Estimates, from a fitted model

# ML-estimated high-frequency dielectric constant; ML-estimated band gap [eV]; ML-estimated mean atomic volume [Å³/atom]; ML-estimated rigidity [GPa]
AgCuIn2Te3.6Ta0.4 10 0.87 29.3 15.3
NiSrS2 [P4/nmm, #129] 9 0.54 20.1 28.4
Ge2Sb2Te4S 32 0.65 28.2 19.6
Ru2Co4BaO11 7.4 0.55 11.14 58
palladium monochloride 6.9 1.51 20.4 11.6
Hg0.92TeZn0.08 13 0.14 33.2 14.9
CoVF7 2.7 2.33 12.90 18.9
LiClO3 2.5 8.09 12.67 15.5
Bi2O2.25Te0.75 13 0.75 19.48 32.9
NbLiSiO5 3.7 4.42 11.57 60
Mn3Li3BaB7S16 5.0 2.64 18.61 20.0
K5H2N 3.2 2.18 29.6 6.4
Ho1.95Sm0.05Te3 10 0.82 31.8 25.8
Mo2Lu3La3Ba3O16 4.6 1.35 14.67 63
Nb2CaSr3O9 4.2 3.88 13.88 70
RbFeW2O8 3.5 2.52 17.19 21.7